Al0.875Ga0.125As0.625Sb0.375/In0.875Al0.125As0.5Sb0.5 on AlAs0.75Sb0.25(001) by ML-HSE06+SOC (remark: this method failed a lab check) -> valence band step from the second layer to the first layer -0.7 eV
In₀.₂₅Ga₀.₇₅As₀.₆₈₇₅Sb₀.₃₁₂₅/InₓGa₁₋ₓAs (x = 0.25) on GaSb(001) by ML-HSE06+SOC (remark: this method failed a lab check) -> valence band step from the second layer to the first layer 0.1 eV